Surrogate-model predictions

Formula; Symmetry; Case; Method; Remark; Result
4H-SiC; -; Ge replacing a Si atom next to an extra, interstitial Fe atom; estimated HSE06; -; binding energy with the Fermi level at mid-gap -0.06 eV
rhombohedral LaAlO3; R-3c; B_La substitutional defect and one Hf atom in place of a host La atom on neighbouring sites; ML-estimated HSE06; shallow levels aren't counted; transition level for -2/-3 relative to the VBM 5.13 eV
monoclinic ZrO2; P21/c; Ge atom occupying a Zr site beside B replacing a Zr atom; surrogate HSE06; -; binding energy for E_F pinned at the host's own trapped hole's level 0.45 eV
wurtzite AlN; -; complex of substitutional La on the Al sublattice and a N atom at an interstitial site; ML-predicted HSE06; shallow levels aren't counted; transition level above valence band (-1/-3) 4.85 eV
polar orthorhombic HfO2; -; nearest-neighbour configuration of C on the O sublattice and a single As atom replacing Hf; surrogate HSE06; shallow levels aren't counted; transition level above valence band (+3/+1) 3.06 eV
HfZrO4; Pc; missing Hf atom beside Mn on the Zr site, an ordered alloy; ML-HSE06; -; charge-conserving binding energy for Mn_Zr(0) + v_Hf(-4) → Mn_Zr–v_Hf(-4) 0.38 eV
α-Al2O3; -; Cd on Al's site next to Mg on Al's site; ML-estimated HSE06; shallow levels aren't counted; transition level above valence band (+1/0) 0.38 eV
rutile TiO2; P42/mnm; complex of Sn occupying one Ti site and one Be atom in an interstitial position at nearest-neighbour separation; ML-estimated HSE06; -; fixed-charge binding energy (q = +1) -0.06 eV
wurtzite GaN; P63mc; F interstitial and Re at a site normally held by Ga on neighbouring sites; ML-estimated HSE06; -; binding energy (positive if they attract) (Fermi level at the conduction band's bottom) 0.3 eV
quartz-type GeO2; -; nearest-neighbor pair of interstitial O and C at an O site; ML-estimated HSE06; shallow levels aren't counted; distance of the 0/-1 level below the conduction band 0.83 eV
zircon (ZrSiO4); -; nearest-neighbor pair of strontium on the zirconium site and calcium on the zirconium site; ML-estimated HSE06; -; binding energy (positive if they attract) (Ca_Zr(-2) + Sr_Zr(-2) → Ca_Zr–Sr_Zr(-4)) -1.19 eV
cubic Y2O3; -; nearest-neighbour pair of Ga at a site normally held by Y and an interstitial K atom; surrogate HSE06; shallow levels aren't counted; ε(+2/+1) − E_V 0.47 eV